These calculated values have been blurred a little, so none is exact.

The approximate DFT-r2SCAN prediction for the metastable (-3/-2) charge transition level above the VBM of the Sr–In complex (SrHf–InHf) in baddeleyite-type HfO$_{2}$ is about 0.43 eV.
The approximate r2SCAN+rVV10 with HSE06 band edges value of the p-type SBH for a 3C-Ag(111)/orthorhombic Ca$_{3}$VN$_{3}$(010) Schottky contact (remark: this method failed a lab check: a barrier's change between two metals on one substrate) is 0.72 eV.
For the Ti–C complex (TiAl–CAl) in α-Al$_{2}$O$_{3}$ (R-3c, rhombohedral) (remark: C_Al–Ti_Al(0) has rearranged away from the named sites), the approximate DFT-r2SCAN complex binding energy for C$_{\mathrm{Al}}^{0}$ + Ti$_{\mathrm{Al}}^{0}$ → (C$_{\mathrm{Al}}$-Ti$_{\mathrm{Al}}$)$^{0}$ (positive = bound) is 1.83 eV.
Q: What is the approximate DFT-r2SCAN migration barrier in all three dimensions for C-vacancy-assisted migration of C-site N in C (Fd-3m, cubic, diamond-cubic, neutral, unpaired electrons: 1)? A: about 5.6 eV.
In the approximate LDA (VASP, on a learned potential's structure) description of a Σ5(210) boundary in iridium modeled in a 2-fold cell with P occupying interstice 1 and B occupying interstice 2, the E$_{seg}$ per defect is -2.0 eV.
Based on approximate PBE0, the (-2/-1) charge transition level above the VBM for the F–Al complex (F$_{\mathrm{i}}$–Al$_{\mathrm{Si}}$) in alpha-quartz SiO$_{2}$ (remark: Al_Si–F_i can rearrange into a lower defect) is estimated at about 4.00 eV.
The table lists the approximate DFT-r2SCAN dopant energy at the interface relative to that in bulk Si$_{0.75}$Ge$_{0.25}$ for interstitial F at the Si/Si$_{0.75}$Ge$_{0.25}$(001) interface (0.83×10¹⁴ per cm²) (remark: the alloy is an ordered stand-in) as -0.05 eV.
Modelling the Sn–N complex (SnIn–NO) in InGaZnO$_{4}$ (P2/m, monoclinic, an ordered alloy) with approximate DFT-r2SCAN, one finds that the minimum computed energy of the pair at 3.99 Å relative to the pair at its shortest separation (total charge 0) is about 0.4 eV.
Method: approximate PBE0; property: complex binding energy for Al$_{\mathrm{Zr}}^{0}$ + Mg$_{\mathrm{Zr}}^{0}$ → (Al$_{\mathrm{Zr}}$-Mg$_{\mathrm{Zr}}$)$^{0}$ (positive = bound); structure: the Mg–Al complex (MgZr–AlZr) in baddeleyite (ZrO$_{2}$) (remark: the host may rearrange around Al_Zr–Mg_Zr(0)); value: about 1.12 eV.
The approximate DFT-r2SCAN value of the minimum computed energy of the pair at 5.45 Å relative to the pair at its shortest separation (total charge +2) for the Te–O complex (TeP–OP) in zinc-blende GaP is about 0.2 eV.
The entry for Ca on Y's site next to a vacancy of O in cubic Y2O3 (Ia-3) records the approximate DFT-HSE06 complex binding energy for Ca$_{\mathrm{Y}}^{-1}$ + V$_{\mathrm{O}}^{+2}$ → (Ca$_{\mathrm{Y}}$-V$_{\mathrm{O}}$)$^{+1}$ (positive = bound) as about 1.44 eV.
